Estimates for ideal, clean interfaces

| Formula | Theory | Remark | Interfacial work of separation [J m-2] |
|---|---|---|---|
| face-centered cubic Rh(111)/cubic LaRu₂(111) interface | ML-estimated r2SCAN+rVV10 | - | 3.7 |
| R-3m B13C2(0001) on Pm-3m PrMg(111) | ML-estimated r2SCAN+rVV10 | - | 4.4 |
| Pmmn Ag3Sn(001) on Pm-3m FeRh(100) | ML-estimated r2SCAN+rVV10 | - | 2.8 |
| face-centered cubic Rh(111)/hexagonal Sr(101̄1) interface | ML-estimated r2SCAN+rVV10 | - | 2.7 |
| cubic YH₂(111)/cubic Fe₄N(100) interface | ML-estimated r2SCAN+rVV10 | - | 2.3 |
| Pm-3m BaMoO3(110) on Pnma YScO3(001) | ML-estimated r2SCAN+rVV10 | this method failed a lab check: work of separation | 2.9 |
| monoclinic CuAl(101̄)/rhombohedral RbLaO₂(101̄4) interface | ML-estimated r2SCAN+rVV10 | this method failed a lab check: work of separation | 1.4 |
| I4/mcm AgAuF4(110) on Fm-3m SnTe(110) | ML-estimated r2SCAN+rVV10 | - | 1 |
| Im-3m Na(110) on Ima2 Ca2Ga2O5(010) | ML-estimated r2SCAN+rVV10 | this method failed a lab check: work of separation | 0.9 |
| hexagonal Pt₂B(0001)/hexagonal Si₃N₄(101̄0) interface | ML-estimated r2SCAN+rVV10 | this method failed a lab check: work of separation | 2.5 |
| L21 Co₂FeGa(100)/tetragonal NbPd₃(001) interface | ML-estimated r2SCAN+rVV10 | - | 5.3 |
| body-centered cubic Nb(110)/tetragonal Y₂BiO₂(103) interface | ML-estimated r2SCAN+rVV10 | - | 2.2 |
| cubic LuRh₂(100)/tetragonal AlInAs₂(001) [zincblende (100)] interface | ML-estimated r2SCAN+rVV10 | this method failed a lab check: work of separation | 2.6 |
| chalcopyrite MgGeAs₂(110)/trigonal La₂O₃(0001) interface | ML-estimated r2SCAN+rVV10 | - | 0.8 |
| monoclinic MgV₂O₆(001)/monoclinic GdNbO₄(010) interface | ML-estimated r2SCAN+rVV10 | - | 0.7 |
| tetragonal Zr₂Si(001)/B1 NaI(100) interface | ML-estimated r2SCAN+rVV10 | this method failed a lab check: work of separation | 0.7 |